an ML model of the study of a defect (r2SCAN+rVV10, against HSE06's band edges) gives a Tb substitutional on In in indium monoantimonide (InSb) [P63mc] (remark: further charges may be stable) a formation energy of the defect with the Fermi level at mid-gap, under growth conditions that favour it of 1.64 eV.